{"formula": "ZnBeS2", "sg": "#216", "xc": "ML-DFT-r2SCAN", "isotopically pure average lattice thermal conductivity at 300 K (r2SCAN, BTE) [W/m·K]": 30}
{"formula": "CsYZnSe3", "sg": "#63", "xc": "ML-DFT-r2SCAN", "isotopically pure average lattice thermal conductivity at 300 K (r2SCAN, BTE) [W/m·K]": 1.5}
{"formula": "NaCl-type TbN", "xc": "ML-r2SCAN+rVV10", "isotopically pure average lattice thermal conductivity at 300 K (r2SCAN, BTE) [W/m·K]": 19}
{"formula": "SiBi14TeSe15S7", "sg": "#11", "case": "for T = 300 K", "xc": "ML-r2SCAN+rVV10", "lattice contribution to thermal conductivity in the isotopically pure limit [W/m·K]": 0.6}
{"formula": "CsLiWO4", "sg": "Cc", "case": "temperature: 300", "xc": "ML-DFT-r2SCAN", "isotopically pure average lattice thermal conductivity at 300 K (r2SCAN, BTE) [W/m·K]": 0.7}
{"formula": "Sr3Nd3Al2GaO12", "sg": "Pna21", "case": "at 300 K", "xc": "ML-DFT-r2SCAN", "lattice contribution to thermal conductivity in the isotopically pure limit [W/m·K]": 1.9}
{"formula": "Zr3Ti4Nb4W6O42", "sg": "C2/m", "xc": "ML-r2SCAN+rVV10", "isotopically pure average lattice thermal conductivity at 300 K (r2SCAN, BTE) [W/m·K]": 2.8}
{"formula": "Hg2SiS4", "sg": "#121", "xc": "ML-r2SCAN+rVV10", "isotopically pure average lattice thermal conductivity at 300 K (r2SCAN, BTE) [W/m·K]": 0.7}